Machine-learning estimates, not calculations

* baddeleyite-type HfO2, nearest-neighbor pair of a Cu_i interstitial and Al at a Hf site: estimated HSE06 binding energy at E_F = mid-gap 1.09 eV